ML-r²SCAN predicts that Sc₄B₆O₁₅ (space group R3) has a hole mass (in the ab plane) of 6.5 m_e.

ML-r²SCAN gives BiInNi₂Zr₂ (space group I4̄2d) a hole mass (in the ab plane) of 1.00 m_e.